Estimates, from a fitted model

Columns: ML-estimated energy gap [eV]; ML-estimated volume per atom [Å³]; ML-estimated modulus of compression [GPa]
NaGa3S5 (Pbam) is 3.47 22 31.8
Cd0.01In0.98Te0.02As0.99 is 0.51 28 58
Ga1.94Cu0.06S2.9 is 2.76 21 48.6
SrSm2Ge3O10 is 4.83 13.9 115
Zn0.7Ni0.3F2 (P42/mnm) is 6.60 11.3 109
CsZn3.84Mn0.16As3 is 0.82 23 38.5
Sr5SiCl6O4 is 5.85 21 51
AgScGeS4 is 2.09 21 55
TmGaHgSe4 is 1.92 26 43.4
Ca2FeIO3 is 2.02 16.8 68
CeTeCl is 1.63 28 57
CdSi0.9Sn0.1P2 is 2.14 21 85
Al0.99Ga0.01As0.01P0.99 is 2.47 20 88
Li2P2O4 is 6.34 12.3 36.3
BaCFKO3 (No. 187) is 6.31 17.1 44.8
Na2HgSnSe4 is 1.92 27 24.8
Fe2RhP3O12 is 1.86 11.7 96
CaNb0.7Ta3.3O11 is 4.10 12.8 174
In0.02Ga0.98As is 1.38 23 73
ZnPt(BiO3)2 is 1.72 13.1 118
Dy4Te2.7O0.3S4 is 1.39 26 58
KYbNiS3 is 1.18 22 42.1
ZnMn0.1Te0.9 (F-43m) is 2.19 28 51
CsV2TeO6 is 2.07 16.6 41.4